Surrogate-model predictions

At the surrogate hybrid DFT (HSE06) level, Cl on As's site next to a vacancy of As in cubic BAs (F-43m) shows a binding energy (positive if bound) for Cl_As^{+} + V_As^{-} -> (Cl_As-V_As)^{0} of 1.21 eV.
At the ML-hybrid DFT (HSE06) level, Li on Zr's site next to interstitial H in monoclinic ZrO2 (P21/c) shows a binding energy (positive if bound) for Li_Zr^{-} + H_i^{+} -> (Li_Zr-H_i)^{0} of 1.03 eV.
According to ML-estimated hybrid DFT (HSE06), a Mo–Lu defect pair (Mo_Ga–Lu_Ga) in monoclinic Ga2O3 has a binding energy (positive if bound) for Fermi level in the middle of the gap of 0.05 eV.
According to ML-predicted hybrid DFT (HSE06), an O–Zn defect pair (O_i–Zn_Al) in sapphire (Al2O3) has a binding energy (positive if bound) for neutral pair from neutral constituents of 1.16 eV.